Compound & Symmetry & Case & Functional & Remark & Result \\
\hline
TcO2 & P42/mnm & - & ML-r²SCANh & - & high-frequency dielectric constant 9 \\
Ag2CaMgCl6 & P21/c & - & ML-r2SCAN & - & effective mass of electrons 0.4 m₀ \\
glassy Sb70Se30 & - & - & ML-r²SCAN+rVV10 & a learned potential made the glass & mass per unit volume 5.8 g/cc \\
Co(0001) in contact with Sn-terminated SrSnO3(010) & - & - & ML-r²SCAN+rVV10 with HSE06 band edges & - & n-type Schottky barrier 0.9 eV \\
Sb4Se3Te3 & Pmc21 & interchange of one Te atom and one Se atom, charge: 0 & ML-r²SCAN+rVV10 & - & energy required to interchange two atoms on nearby lattice sites 0.0 eV \\
Li2Ga7 & C2/m & - & ML-r2SCAN & - & mean κ_lat at 300 K with no phonon–isotope scattering (r2SCAN phonon BTE) 1.5 W/m·K \\
Na2Tl2As3 & P42/mnm & - & ML-r²SCAN+rVV10 & - & plasma frequency 2.0 eV \\
Ba2FePb2F11 & P21/m & at T = 300 K & ML-r²SCAN+U & - & isotope-pure lattice thermal conductivity (LTC) 0.8 W/m·K \\
CsClO3 & R3m & at T = 300 K & ML-r2SCAN & - & isotope-pure lattice thermal conductivity (LTC) 1.2 W/m·K \\
La2CrB2AsS7 & Pna21 & - & ML-r²SCAN+rVV10 & - & hole effective mass mh* 5 m₀ \\
amorphous Sc0.8Nd0.2O1.29N0.14/Ga2AsP heterojunction & - & - & ML-r²SCAN with hybrid band edges & a learned potential made the glass; this method failed a lab check; 4f levels left out & band offset CBM(Sc0.8Nd0.2O1.29N0.14) − CBM(Ga2AsP) 1.4 eV \\
LaSi2 contact to GaN(000-1) & - & - & ML-r²SCAN with HSE06 band edges & this method failed a lab check & n-type Schottky barrier 0.7 eV \\